Neural-network predictions for possibly hypothetical materials:

crystal & symmetry & method & estimated smallest valence-to-conduction band separation at the same k-point [eV] \\
\hline
CsYH4 & R-3m & ML-HSE06 & 2.97 \\
Au$_{2}$In$_{2}$Te$_{3}$S & C2 & ML-HSE06 & 1.30 \\
Cu$_{4}$Ge$_{2}$PdO$_{10}$ & P1 & ML-r2SCAN+U & 1.17 \\
RbLaMgSe$_{3}$ & P$\bar{1}$ & ML-r2SCAN & 2.96 \\
AgSbMo3Se11 & P-6c2 & ML-r2SCAN+rVV10 & 0.78 \\
Ba$_{9}$Sc$_{3}$Mn$_{4}$O$_{19}$ & Pm & ML-HSE06 & 2.69 \\
LiMgRhH$_{6}$ & P$\bar{4}$3m & ML-r2SCAN & 3.70 \\
Ba4Mg4TeS7 & P63mc & ML-r2SCAN & 2.27 \\
Ag$_{2}$Nb$_{4}$O$_{11}$ & R3c & ML-r2SCAN & 2.65 \\
Cs2BeGeTe4 & Fddd & ML-HSE06 & 1.51 \\
Fr$_{2}$KCa$_{2}$Br$_{7}$ & I4/mmm & ML-r2SCAN+rVV10 & 4.83 \\
orthorhombic CsRuO(AsO4) & Pna21, #33 & ML-r2SCAN+U & 1.06 \\
TiNbO$_{4}$ & C2/m & ML-r2SCAN & 0.41 \\
Sr$_{3}$Ca$_{4}$La$_{6}$Y$_{9}$Bi$_{2}$O$_{36}$ & P$\bar{1}$ & ML-r2SCAN & 0.42 \\
Cs$_{3}$BiCl$_{6}$ (cesium hexachlorobismuthate(III)) & P4$_{2}$/m & ML-r2SCAN+rVV10 & 4.27 \\
CuTh$_{2}$B$_{2}$O$_{8}$ & R$\bar{3}$m & ML-HSE06 & 3.46 \\